Estimated by a model fitted to DFT

With ML-r2SCAN+rVV10, we obtain for the MgB₂ (10-10) [P6/mmm]/YVO₄ (100) [I4₁/amd] interface (remark: this method failed a lab check: work of separation) a work of separation of 1.67 J/m². With ML-r2SCAN+rVV10, we obtain for the Nb₄O₅ (201) [P4₂/nmc]/Ag (111) [Fm-3m] interface a work of separation of 1.34 J/m². Calculations on the Mo₂C (101) [Pbcn]/Zr₅Te₆ (10-10) [P-3m1] interface with ML-r2SCAN+rVV10 yield a work of separation of 2.72 J/m². With ML-r2SCAN+rVV10, we obtain for Fdd2 Y3Ge5(001) on P63/mmc Nb2AlC(0001) a work of separation of 3.6 J/m². With ML-r2SCAN+rVV10, we obtain for the Co (110) [Fm-3m]/ErMg (111) [Pm-3m] interface a work of separation of 3.34 J/m². Calculations on the YSi₂ (10-11) [P6/mmm]/LuMg (100) [Pm-3m] interface with ML-r2SCAN+rVV10 yield a work of separation of 2.55 J/m². Calculations on the SrNbO₃ (010) [Pnma]/CuAlO₂ (01-12) [R-3m] interface with ML-r2SCAN+rVV10 (remark: this method failed a lab check: work of separation) yield a work of separation of 1.62 J/m². Calculations on the Y₄C₅ (010) [Pbam]/PbTe (100) [Fm-3m] interface with ML-r2SCAN+rVV10 (remark: this method failed a lab check: work of separation) yield a work of separation of 1.29 J/m². With ML-r2SCAN+rVV10, we obtain for the CuI (110) [F-43m]/Ca₂Ge (100) [Pnma] interface a work of separation of 0.76 J/m². Calculations on the LaCd (100) [Pm-3m]/PrHg (111) [Pm-3m] interface with ML-r2SCAN+rVV10 yield a work of separation of 1.87 J/m². With ML-r2SCAN+rVV10, we obtain for the TcP₃ (100) [Pnma]/K₃Sb (10-10) [P6₃/mmc] interface a work of separation of 0.61 J/m². With ML-r2SCAN+rVV10, we obtain for the PrH₂ (111) [Fm-3m]/Pt₂B (10-10) [P6₃/mmc] interface a work of separation of 2.74 J/m². With ML-r2SCAN+rVV10, we obtain for the ScPd₃ (110) [Pm-3m]/Cr₃C₂ (001) [Pnma] interface a work of separation of 3.61 J/m². Calculations on the YAg (100) [Pm-3m]/Ba₃SiO₅ (001) [I4/mcm] interface with ML-r2SCAN+rVV10 (remark: this method failed a lab check: work of separation) yield a work of separation of 1.26 J/m². Calculations on the MgI₂ (0001) [P-3m1]/KF (100) [Fm-3m] interface with ML-r2SCAN+rVV10 yield a work of separation of 0.16 J/m². Calculations on the RuO₂ (100) [P4₂/mnm]/Ru₅Si₃ (100) [Pbam] interface with ML-r2SCAN+rVV10 yield a work of separation of 2.82 J/m².